According to ML-RPBE, the (130) surface plane of ScPd₂Si (space group Cmcm, no. 63) has an E_ad of H using RPBE of -0.41 eV.

At the ML-DFT (r2SCAN) level, CaYAu₄Sn₂ (space group P2₁3, no. 198) shows a G of 19.1 GPa.

At the ML-DFT (r2SCAN) level, the (310) surface of Zr4MnCu (space group I422) shows a surface energy σ of 1.77 J/m2.

According to ML-DFT (r2SCAN), SmCuAl (space group Pnma, no. 62) has an electron-phonon resistivity at 300 K of 66 μΩ·cm.

According to ML-DFT (r2SCAN), the (211) surface plane of AgF (space group Fm3̄m, no. 225) has a surface energy σ of 0.47 J/m2.

According to ML-r²SCAN+rVV10 with HSE06 band edges, I41/amd ZrSiO4(110) on Fd-3m Si(100) has a barrier height for holes going from ZrSiO₄ to Si of -4.60 eV.

According to ML-DFT (r2SCAN), K4Cu2Te2S (space group I-42m) has a formation energy per atom of -0.85 eV atom⁻¹.

According to ML-DFT (r2SCAN), the (110) surface of Mg8Cr (space group Cmcm) has a workfunction of 3.70 eV.